Machine-learning estimates, not calculations

| crystal | functional | remark | work of separation [J/m²] |
|---|---|---|---|
| orthorhombic Cr3C2(001)/cubic SnTe(100) interface | ML-r2SCAN+rVV10 | this method failed a lab check: work of separation | 2.21 |
| cubic CoSi(111)/hexagonal Nb2AlC(0001) interface | ML-r2SCAN+rVV10 | - | 5.15 |
| hexagonal Tc(10-11)/orthorhombic BaBr2(101) interface | ML-r2SCAN+rVV10 | this method failed a lab check: work of separation | 0.86 |
| monoclinic BiO2(100)/cubic ZnAl2O4(111) interface | ML-r2SCAN+rVV10 | - | 2.58 |
| Pt3Sn(111) on CaF2(110) (fluorite structure) | ML-r2SCAN+rVV10 | this method failed a lab check: a work of adhesion's change between two substrates | 0.57 |
| tetragonal Ti5Se4(110)/cubic V3Ge(110) interface | ML-r2SCAN+rVV10 | - | 2.67 |
| wolframite-type InNbO4(010)/hexagonal BeO(0001)A interface | ML-r2SCAN+rVV10 | - | 1.34 |
| hexagonal AuSn(10-10)/hexagonal TaS2(0001) interface | ML-r2SCAN+rVV10 | - | 0.9 |